Estimates only: a machine-learned model predicted what each named method would give, and no value below is a calculation or measurement. Some random noise has been added.

Going by ML-estimated r2SCAN, the interface segregation energy (referenced to the dopant inside the semiconductor, negative if the best interface site attracts it) for the Zn interstitial placed at the RhGe-on-Si(001) interface (remark: an idealized interface) should be about -1.81 eV.
Within the ML-estimated HSE06 approximation, the capture energy (drop in energy on adding one neutral interstitial to the neutral cluster) for the Fe_i defect trapped by the vacancy-centred SbV cluster in germanium takes the value 3.2 eV.
For one Ru atom in an interstitial position immediately neighbouring a single vanadium interstitial in SiGe, ordered as zinc blende (the real alloy is random), the binding energy (separated minus paired, all defects neutral) at the ML-estimated HSE06 level of theory is 0.8 eV.
For interstitial Sc trapped by the N2V cluster in Si (Fd-3m) (remark: all defects neutral), the ML-estimated HSE06 stepwise interstitial binding energy is 3.8 eV.
The neutral-state binding energy that ML-estimated HSE06 assigns to the Na-on-Ge substitution and the Mo_i defect in adjacent positions in the germanium lattice is 2.18 eV.
